Calculated results with some random noise added

| crystal | case | method | remark | result |
|---|---|---|---|---|
| zircon-type HfSiO4 | hydrogen–boron defect pair (H_i–B_Si) | approximate HSE06 | - | (1+/0) donor level below the conduction band 6.21 eV |
| ferroelectric orthorhombic HfO2 | vacancy–magnesium defect pair (V_O–Mg_Hf) | approximate HSE06 | the host may rearrange around Mg_Hf–v_O(+2) | (2+/0) transition level below the conduction band 4.95 eV |